ML-HSEsol gives cubic K$_{3}$NbSe$_{4}$ (space group I$\bar{4}$3m) (remark: without LO-TO splitting) a highest zone-center phonon of 320 cm⁻¹.
ML-r2SCAN predicts that LaGaTe3 (space group Immm) (remark: without LO-TO splitting) has a highest zone-center phonon of 224 cm⁻¹.
ML-r2SCAN predicts that monoclinic Ta$_{2}$Ni$_{9}$Ag (space group P2/m) (remark: without LO-TO splitting) has a highest zone-center phonon of 312 cm⁻¹.
ML-r²SCAN+U predicts that cubic Cu$_{6}$TaO$_{8}$Cl (space group Fm$\bar{3}$m) (remark: without LO-TO splitting) has a highest zone-center phonon of 758 cm⁻¹.
ML-r²SCAN+rVV10 predicts that orthorhombic Ba$_{2}$CdSb$_{2}$ (space group Pnnn) (remark: without LO-TO splitting) has a highest zone-center phonon of 152 cm⁻¹.
ML-r2SCAN gives tetragonal MnFe$_{5}$Si$_{4}$ (space group P4/mmm) (remark: without LO-TO splitting) a highest zone-center phonon of 448 cm⁻¹.
ML-r2SCAN gives C19H16N2O (space group P-1) (remark: without LO-TO splitting) a highest zone-center phonon of 3188 cm⁻¹.
ML-r²SCAN+U predicts that triclinic PbVF$_{4}$ (space group P$\bar{1}$) (remark: without LO-TO splitting) has a highest zone-center phonon of 488 cm⁻¹.
ML-r2SCAN predicts that Ca3Ce2ZrP6 (space group C2/m) (remark: without LO-TO splitting) has a highest zone-center phonon of 308 cm⁻¹.
ML-r2SCAN predicts that cubic Nb$_{4}$Si$_{3}$ (space group I$\bar{4}$3d) (remark: without LO-TO splitting) has a highest zone-center phonon of 415 cm⁻¹.
ML-r2SCAN gives tetragonal LiAlF$_{4}$ (space group I4$_{1}$/a) (remark: without LO-TO splitting) a highest zone-center phonon of 684 cm⁻¹.
ML-r2SCAN gives orthorhombic ZnGa$_{2}$SiN$_{4}$ (space group Pmn2$_{1}$) (remark: without LO-TO splitting) a highest zone-center phonon of 840 cm⁻¹.
ML-r²SCAN+rVV10 predicts that rhombohedral Rb$_{5}$Sn$_{2}$Br$_{12}$ (space group R$\bar{3}$m) (remark: without LO-TO splitting) has a highest zone-center phonon of 205 cm⁻¹.
ML-r2SCAN gives triclinic C$_{13}$H$_{21}$NaO$_{4}$ (space group P1) (remark: without LO-TO splitting) a highest zone-center phonon of 3169 cm⁻¹.
ML-r²SCAN+rVV10 gives monoclinic Ca$_{4}$Mn$_{7}$Ni$_{7}$P$_{8}$ (space group C2/m) (remark: without LO-TO splitting) a highest zone-center phonon of 389 cm⁻¹.
ML-r²SCAN+rVV10 gives monoclinic ordered MgTe$_{0.5}$Se$_{2.5}$ (space group Cm) (remark: without LO-TO splitting) a highest zone-center phonon of 284 cm⁻¹.
ML-r2SCAN gives hexagonal LaNiSb (space group P6$_{3}$/mmc) (remark: without LO-TO splitting) a highest zone-center phonon of 197 cm⁻¹.
ML-r2SCAN gives monoclinic CaBiO$_{2}$F (space group P2$_{1}$/m) (remark: without LO-TO splitting) a highest zone-center phonon of 584 cm⁻¹.
ML-r²SCAN+rVV10 gives monoclinic UY<sub>2</sub>Sr<sub>3</sub>P<sub>6</sub> (space group C2/m, No. 12) (remark: without LO-TO splitting) a highest zone-center phonon of 310 cm⁻¹.
ML-r2SCAN gives orthorhombic Ag$_{2}$PuF$_{6}$ (space group Immm) (remark: without LO-TO splitting) a highest zone-center phonon of 455 cm⁻¹.
ML-r2SCAN gives triclinic Li$_{4}$WO$_{5}$ (space group P$\bar{1}$) (remark: without LO-TO splitting) a highest zone-center phonon of 835 cm⁻¹.
ML-r²SCANh predicts that monoclinic Mg$_{6}$Ga$_{18}$Ge$_{3}$P$_{26}$ (space group P2$_{1}$) (remark: without LO-TO splitting) has a highest zone-center phonon of 416 cm⁻¹.
ML-r2SCAN predicts that monoclinic SmTiO$_{2}$N (space group Pc) (remark: without LO-TO splitting) has a highest zone-center phonon of 814 cm⁻¹.
ML-HSE06 gives orthorhombic BeZn$_{3}$Si$_{2}$O$_{8}$ (space group Pnma) (remark: without LO-TO splitting) a highest zone-center phonon of 1084 cm⁻¹.
ML-r²SCAN+rVV10 gives orthorhombic LiAgMgBr$_{4}$ (space group Imma) (remark: without LO-TO splitting) a highest zone-center phonon of 311 cm⁻¹.
ML-r2SCAN gives cubic CdSeO$_{4}$ (space group F$\bar{4}$3m) (remark: without LO-TO splitting) a highest zone-center phonon of 931 cm⁻¹.
ML-HSE06+D3 gives Ga2OSeS (space group P-1) (remark: without LO-TO splitting) a highest zone-center phonon of 747 cm⁻¹.
ML-r²SCAN+rVV10 predicts that monoclinic LaSbTe$_{3}$ (space group P2$_{1}$/m) (remark: without LO-TO splitting) has a highest zone-center phonon of 165 cm⁻¹.
ML-r²SCAN+rVV10 predicts that TeS2 (space group P2/c) (remark: without LO-TO splitting) has a highest zone-center phonon of 410 cm⁻¹.
ML-r2SCAN predicts that triclinic LaAg(SO$_{4}$)$_{2}$ (space group P$\bar{1}$) (remark: without LO-TO splitting) has a highest zone-center phonon of 1207 cm⁻¹.
ML-r2SCAN predicts that orthorhombic ScNbO$_{4}$ (space group Cmc2$_{1}$) (remark: without LO-TO splitting) has a highest zone-center phonon of 837 cm⁻¹.
ML-r2SCAN gives tetragonal Rh$_{6}$BeAl$_{5}$ (space group P4/mmm) (remark: without LO-TO splitting) a highest zone-center phonon of 441 cm⁻¹.